All results below come from a machine-learned surrogate that estimates what the named method would give; none is a calculation or measurement. Some random noise has been added.

ML-predicted DFT (r2SCAN) predicts the segregation energy (negative when the best interface site is more stable than a site inside the semiconductor) for vanadium at an interstitial site at the interface of Si(100) with an overlayer of Ga (remark: an idealized interface) to be -1.8 eV.
What does ML-predicted hybrid DFT (HSE06) give for the binding energy (positive if they attract) (between neutral defects) of vanadium on Si's site next to interstitial Sc in zinc-blende SiGe (F-43m, an ordered alloy)? about 1.6 eV.
In the ML-predicted hybrid DFT (HSE06) description of the Cr(Ca)–Si(Ca) center in cubic CaF₂, the binding energy (positive if they attract) (between neutral defects) is about -0.6 eV.
Property: E_b (energy released on pairing) for neutral pair from neutral constituents; system: the vacancy-Li pair (V(Ti)–Li(i)) in rutile (TiO2); ML-predicted hybrid DFT (HSE06) value: 4.56 eV.
For Na_Ge-P_Si in zincblende SiGe (an ordered alloy), ML-predicted hybrid DFT (HSE06) gives the binding energy of the complex (positive means attraction) for neutral pair from neutral constituents as 2.22 eV.
We report the ML-predicted DFT (r2SCAN) segregation energy per atom (most stable interface position minus a position inside the semiconductor) for indium occupying one Si site where HfSi meets SiGe(100) (remark: an idealized interface) as -0.47 eV.
According to ML-predicted DFT (r2SCAN), the relaxed film-substrate work of separation for the In(101)/LiF(110) boundary decorated with 4.5 atoms of magnesium per square nanometre (remark: not checked against measurements) equals 0.9 J/m^2.
The value we adopt for the ML-predicted hybrid DFT (HSE06) binding energy of the complex (> 0 is attractive) for neutral defects of S on O's site next to interstitial Ag in alpha-SnO (P4/nmm) is 0.4 eV.
The ML-predicted hybrid DFT (HSE06) data give the overall binding energy for a monovacancy with one Sb and two Be substituted in its first shell in silicon (Si) (remark: all defects neutral) as 4.7 eV.
Estimated interfacial segregation energy for the Cl_i defect at the interface between Eu and Si(100) (remark: an idealized interface) (ML-predicted DFT (r2SCAN)): about -7.3 eV.
The ML-predicted DFT (r2SCAN) functional places the solute segregation energy (energy with the dopant at its preferred interface site less that with it in the semiconductor) for the Ni2Si (Co2Si type)/Ge(100) heterointerface hosting ruthenium at an interstitial site (remark: an idealized interface) at -2.43 eV.
Result for the CuAu(101)/Ti-terminated TiB2(0001) boundary decorated with an amount of manganese equivalent to 0.19 ML (remark: not checked against measurements), ML-predicted DFT (r2SCAN) level, work of separation: 3.59 J/m^2.
For the tellurium-on-Si substitution at the interface of Si(100) with an overlayer of TiSe (relaxed from COD 1538229) (remark: an idealized interface), ML-predicted DFT (r2SCAN) gives the segregation energy per atom (most stable interface position minus a position inside the semiconductor) as -3.2 eV.
The ML-predicted hybrid DFT (HSE06) E_bind for neutral pair from neutral constituents (> 0 is attractive) for a pair made of a substitutional Zn dopant and Fe at an interstitial site (Zn(Ge)–Fe(i)) in α-germanium is about 1.6 eV.
ML-predicted DFT (r2SCAN) predicts the interfacial segregation energy (energy at the preferred interface site, taking the semiconductor interior as zero) for a substitutional bismuth atom at the buried interface of ZrSi2 (C49)-covered Si(110) (remark: an idealized interface) to be -1.6 eV.
